These calculated values have been blurred a little, so none is exact.

Within the approximate r2SCAN (VASP, relaxed) approximation, the shift in the Schottky barrier for electrons for Sb for Si in plane 1 (site 2, with 2 Ti and 2 Si as neighbours) at a contact of amorphous Ti0.50Si0.50 on Si, sample 10 takes the value about 0.00 eV.
For reference, the approximate HSE06 association energy (energy released on pairing) for neutral pair from neutral constituents for B on Si's site next to P on Si's site in α-quartz SiO2 (P3221) is about 5.52 eV.
Property: band offset CBM(film) − CBM(substrate); system: a TiO2(112) [I4_1/amd]/AlGa3N4(010) [wurtzite (11-20)] junction; approximate r2SCAN+rVV10 with HSE06 band edges value: about -1.6 eV.
The short answer is that the approximate r2SCAN+rVV10 with HSE06 band edges band offset CBM(top layer) − CBM(bottom layer) for a bilayer with PtTeS on top of ZrS2 is about -0.51 eV.
For titanium in copper at 900 K, the free energy of grain boundary segregation at the approximate r2SCAN level of theory is -0.65 eV.
As for an InxAl1−xAs (x = 0.375)/AlAs1−xSbx (x = 0.1875) heterostructure on InP(110), the band offset VBM(first layer) − VBM(second layer) with approximate HSE06 + spin-orbit coupling comes out at 0.0 eV.
